{"formula": "Na2Li6Be2W3O6F18", "sg": "Pbcn", "xc": "ML-DFT-r2SCAN", "estimated band gap [eV]": 4.46}